Properties predicted by machine learning for known or invented materials (not first-principles results)

## WCa3N4 (space group #31)
ML-r2SCAN results
largest shear thickness coupling k2: 33.5 %

## Al2AsP (space group #122)
ML-r2SCAN results
largest shear thickness coupling k2: 0.0 %